These calculated values have been blurred a little, so none is exact

θ-Al2O3, Ga_Al-Ga_Al complex by approximate HSE06 (remark: some electrons of Ga_Al–Ga_Al(-2) may be the host's own; the host may rearrange around Ga_Al–Ga_Al(-2)) → binding energy associated with Ga_Al(0) + Ga_Al(0) + 2 e⁻ → Ga_Al–Ga_Al(-2) 0.15 eV
wurtzite BeO (P63mc), vacancy of Be next to interstitial H by approximate HSE06 → equilibrium binding energy at the valence band's top 0.93 eV